All values below are estimates from a machine-learned model of what the named method would give, not calculations or measurements. Some random noise has been added.

[ML-estimated r2SCAN] The solute segregation energy (energy with the dopant at its preferred interface site less that with it in the semiconductor) for substitutional Ge sitting between the Rh3Se8 film and the Si(001) surface (remark: an idealized interface) is about -0.1 eV.
In this work, the pair dissociation energy (energy needed to split the neutral pair into isolated neutral defects) for a complex of one Al atom adsorbed on the sheet and the H_S substitutional defect at nearest-neighbour separation in monolayer MoS2 at the ML-estimated HSE06 level is 1.6 eV.
As for a single Nb interstitial at the interface of Zn on Si(111) (remark: an idealized interface), the dopant segregation energy with ML-estimated r2SCAN comes out at about -2.2 eV.
Turning to Pt3Sn(111) deposited over 12.6 Cl atoms per square nanometre on Y2Si2O7(110) (thortveitite structure) (remark: this method failed a lab check: a work of adhesion's change between two substrates), the ML-estimated r2SCAN+rVV10 relaxed film-substrate work of separation amounts to 0.51 J/m2.
Density functional theory with ML-estimated r2SCAN+rVV10 puts the relaxed work of adhesion for the Bi(0001)/Fe2P-type Pd2Si(0001) junction incorporating H at 4.8 atoms per nm² (remark: this method has passed no lab check, and failed one on pairs that react) at 0.72 J/m².
The value we adopt for the ML-estimated HSE06 binding energy (cost of moving the two defects far apart, all species neutral) of the Cu-on-Si substitution next to Al occupying one Si site in Si is 0.92 eV.
